ML estimates for real and hypothetical materials:

monolayer TiS3 on Ir(111)
functional: ML-r2SCAN+rVV10
unrelaxed work of separation W_sep: 2.11 J m-2

monolayer PtS2 on Mg(10-10)
functional: ML-r2SCAN+rVV10
unrelaxed work of separation W_sep: 1.71 J m-2